Machine-learning estimates, not calculations

{"compound": "baddeleyite-type HfO2", "system": "Cu_i-Cu_i", "method": "surrogate DFT-HSE06", "binding energy of the complex (Cu_i′ + Cu_i′ ⇌ (Cu_i–Cu_i)′′, positive = bound) [eV]": 0.46}